Estimates, from a fitted model

# ML-estimated band gap [eV]; ML-estimated melting point [kelvins]; ML-estimated Debye temperature [K]; ML-estimated elastic modulus [GPa]; ML-estimated thermal conductivity λ [W/mK]
ClCrNa3O4 | 3.01 941 320 38.6 1.9
SmH2Br0.6Cl0.4O2 | 5.45 1006 320 70 1.5
Ca0.16Sr0.84H2 | 3.75 1182 380 66 3.0
F8NbS3Y3 | 2.65 1304 340 92 1.6
Cu0.6Ag1.4FeGeS4 | 1.78 1072 270 63 0.9
Li0.98Mg0.02PbN | 1.13 920 220 60 3.8
AsHfN3 | 2.58 1675 440 208 10
HO2Tm | 5.66 1635 390 138 3.5
H0.2Ir0.8P2 | 0.99 1657 440 262 18
RbAs7 | 1.13 730 170 28.8 1.4
F0.2H1.8 | 12.20 50.8 180 4.60 3.2
Ba2In7Se14Sm | 1.83 1270 190 47.3 0.46
K2MgSe8Sn3 | 1.89 881 160 26.7 0.74
FePS4 | 1.70 997 270 46.8 3.6
Bi2Fe2O5 | 1.67 1278 280 87 2.1
Mg2SnTe4 | 0.88 1053 180 36.3 1.1
Ag3Bi7H4O14 | 2.46 984 220 59 0.9
BaGeNa6S8Sn | 2.86 1133 240 34.3 0.9
Sr3La0.92Ce0.08Nb3S12 | 1.70 1433 290 65 0.71
ordered RbIn0.5Ga0.5Se2 | 2.55 1088 170 30.1 0.9
Mg5Ga4Se10 | 2.45 1302 230 49.3 3.9
Sn0.76In0.24S | 1.26 1042 220 47.4 0.9
BGa3S6 (No. 11) | 3.25 1162 310 63 1.8
TaC2H6SeCl5 | 2.49 442 170 14.3 1.1